# Estimates from a network trained on simulations for known or invented materials (not calculations)

ML-DFT-r2SCAN gives Ir2O6Si (Cmmm) a maximum local moment m_max of 0.264 Bohr magnetons.
ML-DFT-r2SCAN gives Bi2CuTa4 (I4/mcm) a maximum local moment m_max of 0.213 Bohr magnetons.
ML-DFT-r2SCAN predicts that FeTe4 (C2/m) has a maximum local moment m_max of 2.82 Bohr magnetons.
ML-DFT-r2SCAN gives O2RuTi4 (I4/mmm) a maximum local moment m_max of 0.44 Bohr magnetons.
ML-DFT-r2SCAN predicts that IMn2Se (Pnma) has a maximum local moment m_max of 4.3 Bohr magnetons.
ML-DFT-r2SCAN gives ScNi14Si (Pmmm) a maximum local moment m_max of 0.73 Bohr magnetons.
ML-DFT-r2SCAN gives AsCu3Ge2 (Pnma) a maximum local moment m_max of 0.219 Bohr magnetons.
ML-r2SCAN+U gives BaCuLaO6Ti (Pma2) a maximum local moment m_max of 0.90 Bohr magnetons.
ML-DFT-r2SCAN gives As2Co2ScZr (P21/c) a maximum local moment m_max of 0.85 Bohr magnetons.
ML-DFT-r2SCAN gives Eu3LaW4N4 (Cm) a maximum local moment m_max of 6.8 Bohr magnetons.
ML-optB88-vdW predicts that Co2OS2 (C2221) has a maximum local moment m_max of 1.72 Bohr magnetons.
ML-DFT-r2SCAN predicts that FeGeMg2Po2Th (Cmme) has a maximum local moment m_max of 2.59 Bohr magnetons.